Machine-learning estimates, not calculations

| crystal | method | remark | work of separation per unit area [J/m^2] |
|---|---|---|---|
| HfTe2(0001) [P-3m1]/BeTe(110) [F-43m] | surrogate r2SCAN+rVV10 | this method failed a lab check: work of separation | 0.19 |